BaCd₃ (110) [Pm3̄m] / ML-r2SCAN / surface energy: 0.49 J/m^2
NaGa₇Ag₂₈Au₁₄ (110) [P4/mmm] / ML-r2SCAN / surface energy: 0.82 J/m^2
K₂BaZn₃F₁₂ (0001) [R3̄m] / ML-r2SCAN / surface energy: 0.34 J/m^2
TaVGe₄ (110) [C2/m] / ML-r2SCAN / surface energy: 1.49 J/m^2